Neural-network predictions for known or invented materials (not first-principles results)

ML-r²SCAN run on Fe10Ge8IrPd3 (P2/m) finished: states at the Fermi level = 0.475 per eV per atom